Estimates from a network trained on simulations for known or invented materials.

formula  symmetry  system  method  remark  result
NaF(100) (Fm-3m)/MoO3(100) (Pnma) interface  -  -  ML-r2SCAN+rVV10  this method failed a lab check  work of separation per unit area 0.2 J/m^2
La3Mg3Ni2Al  P-62m, No. 189  (10-12)-oriented surface  ML-r2SCAN  -  work function Φ 3.0 eV
ScHf2N3  P-3m1  (10-12) surface  an ML model of the study of adsorption in HSE06 (starting from r2SCAN's structures)  -  OH adsorption energy (HSE06) -1.8 eV
BaPd(010) (Cmcm)/BP(110) (F-43m) interface  -  -  ML-r2SCAN+rVV10  this method failed a lab check  work of separation per unit area 1.0 J/m^2
monoclinic lithium boron nitride  -  Zn atom occupying a Li lattice site, in the growth that favours it most  ML-r2SCAN with HSE06 band edges  further charges may be stable  formation energy (EF = Eg/2) 1.2 eV
MgCd2NiS4  Cmce, No. 64  -  ML-r2SCANh  -  predicted electronic band gap 1.7 eV
BeSi4Ag2Se6S4  P2/c  -  ML-HSE06 with spin-orbit coupling where it matters, averaged at 300 K, over all directions  -  average effective mass of holes with the HSE06 hybrid functional 1.7 m_e
largely disordered SrPt on a-HfO2, interfacial oxygen 7 nm⁻²  -  -  ML-r2SCAN  a learned potential made the glass; this method failed a lab check  effective work function of the metal on the dielectric 4.0 eV
MgZnSn2F6  Fm-3m, No. 225  -  ML-r2SCAN  -  electronic contribution to the dielectric constant 3.8
Mg3S2Se  Cc  Ni on Mg's site  ML-r2SCAN+rVV10 with HSE06 band edges  further charges may be stable  acceptor ionization energy (0/−) 3.0 eV
CaZr2O2N2  Pca21, No. 29  -  ML-r2SCAN+U  -  hole effective mass 1.3 m_e
LiPr2(SiN2)2F3  C2/c, No. 15  -  ML-r2SCAN+rVV10  4f levels left out  predicted electronic band gap 3.3 eV
CdInP2  P-4m2, No. 115  (113)-oriented surface  ML-r2SCAN+rVV10  -  surface energy per unit area 0.7 J/m^2
ilmenite potassium metaantimonate  -  Fe atom occupying a K lattice site, in the growth that favours it most  ML-r2SCAN with HSE06 band edges  further charges may be stable  formation energy (EF = Eg/2) 0.7 eV
TbAu3Al7  R-3c, No. 167  (11-20)-oriented surface  ML-r2SCAN  -  NH3 adsorption energy using the regularized-restored SCAN (r²SCAN) functional -1.2 eV
GdTe5O8  P21/c, No. 14  -  ML-HSE06  -  predicted electronic band gap 0.4 eV